According to ML-r2SCAN+rVV10, monolayer PtTe₂/TiTe₂ has an unrelaxed work of separation W_sep of 0.3 J m⁻².

According to ML-r2SCAN+rVV10, monolayer GaS/RhTe₂ has an unrelaxed work of separation W_sep of 0.2 J m⁻².